Machine-learning estimates for materials that may not exist (not simulated directly)

Formula; Space group; Method; IP [eV]
(101) C10H20MgO12 surface; P-1, no. 2; ML-r²SCAN; 5.95
(130) CsLi3Lu2O5 surface; Cmcm, no. 63; ML-r²SCAN; 3.67